Estimates from a network trained on simulations for materials that may not exist (not simulated directly):

two-layer ZnAl<sub>2</sub>Se<sub>4</sub> was studied in ML-r2SCAN+rVV10 (remark: this method failed a lab check), where its reversible work of separation per unit interface area equals 0.32 J m-2.
bilayer NiS was studied in ML-r2SCAN+rVV10 (remark: this method failed a lab check), where its reversible work of separation per unit interface area equals 0.45 J m-2.
Within ML-r2SCAN+rVV10, two-layer HfNi<sub>2</sub> (remark: this method failed a lab check) is found to have a reversible work of separation per unit interface area of 0.39 J m-2.
Within ML-r2SCAN+rVV10, bilayer NiSb2Te4 (remark: this method failed a lab check) is found to have a reversible work of separation per unit interface area of 0.37 J m-2.